Mg4O3S (P-4m2) was studied in ML-r2SCAN, where its electronic permittivity by r2SCAN equals 3.19.

Within ML-r2SCAN+rVV10, tetragonal Ce6Zr2Ga3Sb3O28(100) surface (I41md) is found to have an ionization energy of 6.92 eV.

Within ML-RPBE, the (10-10) surface of Hf2GeC (P63/mmc) is found to have an adsorption energy of H by RPBE of 0.03 eV.

monoclinic TiP2O7(10-1) surface (C2/c) (from the bulk band edges) was studied in ML-HSE06, where its ionization energy equals 10.39 eV.